Output of a DFT surrogate.

YbC2O4·H2O in #2 by ML-DFT (r2SCAN) => effective hole mass 11.1 mₑ
Be4SrSe2S3 in #44 by ML-r2SCAN+rVV10, without spin-orbit coupling, averaged at 300 K, over all directions => direction-averaged hole mass 0.68 mₑ
InMgCuTe3 in #122 by ML-DFT (r2SCAN) => effective hole mass 0.72 mₑ
Al2CoS4 in #2 by ML-DFT (r2SCAN) => effective hole mass 2.10 mₑ
CaGe(BO3)2 in R-3 by ML-DFT (r2SCAN) => effective hole mass 3.9 mₑ
AlYSr2Te5 in #36 by ML-r2SCAN+rVV10 => effective hole mass 0.76 mₑ
MgBa3Te2O9 in #55 by ML-hybrid DFT (HSE06) => effective hole mass 1.64 mₑ
Ag2SnSeS2 in Cmc21 by ML-DFT (r2SCAN) => effective hole mass 1.17 mₑ
C12H14ZnI2W2 in #15 by ML-r2SCAN+rVV10 => effective hole mass 6.2 mₑ
C12H12EuRbO12 in #20 by ML-r2SCAN+rVV10 => effective hole mass 5.5 mₑ
ZnMgCaP2 in #156 by ML-HSE06 with spin-orbit coupling where it matters, averaged at 300 K, over all directions => direction-averaged hole mass from HSE06 0.46 mₑ
AcAlF6 in R-3 by ML-DFT (r2SCAN) => effective hole mass 6.9 mₑ
C15H13Cl2NOS in P-1 by ML-r2SCAN+rVV10 => effective hole mass 9.7 mₑ
C11H6ClO3P in #2 by ML-r2SCAN+rVV10 => effective hole mass 8.7 mₑ
Be4SiC3 in #115 by ML-DFT (r2SCAN) => effective hole mass 0.58 mₑ
IrAgS2 in #194 by ML-r2SCAN+rVV10 => effective hole mass 1.12 mₑ